amorphous Si54P26Al20 oxide by ML-r2SCAN+rVV10 (remark: a learned potential made the glass) -> modulus of elasticity in tension 64 GPa
GaZnCa₃ (Cmcm) by ML-r2SCAN -> compression modulus 30.4 GPa
O-terminated diamond(111)/Ti₅Ge₃ interface by ML-r2SCAN -> interfacial energy -5.75 J/m^2
amorphous 66B₂O₃-34Bi₂O₃ (mol%) by ML-r2SCAN (remark: a learned potential made the glass) -> zero-frequency dielectric constant 11.8
MgSiO₃ (P-1) by ML-HSE06 -> high-frequency relative permittivity 2.57
Sr₂HgB₂O₆ (Aea2) by ML-r2SCAN0 -> static k value 7.8
amorphous Sr66Si24Al10 oxynitride with 32% N by ML-HSE06 (remark: a learned potential made the glass) -> predicted E_gap (incl. tail states) 2.91 eV
RuGa on InAs(001) by ML-r2SCAN -> interfacial energy 0.79 J/m^2
Ba3Tm4O9 (R3), (20-25) surface by ML-r2SCAN -> E_surf 1.15 J/m^2
(Ga,Tm)O_x-inserted amorphous SiO₂/HfO₂ (inserted cations: 50% Ga, 50% Tm) by ML-r2SCAN (remark: a learned potential made the glass; this method failed a lab check; the HfO2 is largely crystalline) -> threshold voltage shift -0.078 V
InAg₈ (I4/mmm), (3 0 1) surface plane by ML-r2SCAN -> E_surf 0.87 J/m^2
amorphous La76Mo24 oxide by ML-r2SCAN with HSE06's shift (remark: a learned potential made the glass; this method failed a lab check) -> predicted Tauc gap 4.05 eV
Ca₆TeWO₁₂ (C2/m), (1 1 0) surface plane by ML-r2SCAN -> VBM depth below vacuum 4.48 eV
Sc4Mg (R3m) by ML-PBEsol -> predicted band gap 0.00 eV
SrPtAs2O5 (Pnma) by ML-r2SCAN -> electron band mass 1.37 m_e
Tl4TeCl2 (I-42d) by ML-r2SCAN+rVV10 -> E_form -0.79 eV atom⁻¹
GaAs0.375Sb0.625/In0.375Al0.625As0.6875Sb0.3125 on InP(001) by ML-HSE06 + spin-orbit coupling (remark: this method failed a lab check) -> valence band step from the second layer to the first layer 0.43 eV
MgSiN₂(100)/KGa₃(112) heterojunction by ML-r2SCAN+rVV10 with HSE06 band edges -> valence band step from the substrate to the film -2.51 eV
Sc₂LiNaTe₄ (P-3m1), at 300 kelvin by ML-r2SCAN -> lattice thermal conductivity κ_pure of isotopically pure material 2.18 W/(m K)
BiTe3Pd9Au3 (P4), (001) surface by ML-r2SCAN+rVV10 -> WF 4.62 eV
AlInZnS₂Se₂ (P-1) by ML-r2SCAN+rVV10 -> effective mass of holes 1.20 m_e
Zn₁₀YSr (C222₁), (1 1 0) surface plane by ML-r2SCAN -> WF 3.57 eV
RuHfCa₂O₆ (P2₁/c), (0 1 0) surface plane by ML-RPBE -> H adsorption energy (RPBE) -0.71 eV
W(110) deposited on Pd₂Si(10−11) by ML-r2SCAN+rVV10 (remark: this method failed a lab check) -> W_sep 3.76 J/m^2
GaAs0.3125Sb0.6875/InAs0.5625P0.4375 on AlAs0.75Sb0.25(001) by ML-HSE06 + spin-orbit coupling (remark: this method failed a lab check) -> valence band step from the second layer to the first layer 0.68 eV
amorphous Ge20Si30Se50 by an ML model of a learned potential -> specific mass 3.65 g cm⁻³
Ag₄Al₄Se₆SO (C2) by ML-r2SCAN+rVV10 (remark: without LO-TO splitting) -> highest phonon wavenumber at q = 0 (without LO–TO splitting) 617 cm⁻¹
Pd(001) deposited on ε-TaN-structured TaN(11−20) by ML-r2SCAN+rVV10 (remark: this method failed a lab check) -> W_sep 2.69 J/m^2
CuIr₂Ba (R3m), (01-18) surface plane by ML-r2SCAN -> WF 3.32 eV
ML α-In₂Se₃ (tetrahedral In down)/TaN(100) interface by ML-r2SCAN+rVV10 with HSE06 band edges (remark: this method failed a lab check) -> φ_Bn 0.15 eV
Cs2Hf(O2)F4 (C2), Be on F's site by ML-HSE06 (remark: further charges may be stable) -> E(0/-1) - E_VBM 3.40 eV
GaCa₄LiAs₄ (Cm), (1 1 1) surface plane by ML-r2SCAN -> r2SCAN-calculated sulfur adsorption energy ΔE_S -1.45 eV